Neural-network predictions for known or invented materials (not simulated directly).

We ran ML-DFT-r2SCAN on CaNiIrP2 (calcium nickel iridium phosphide) (space group I-4m2, tetragonal) and found that its shear modulus of elasticity is 61 GPa.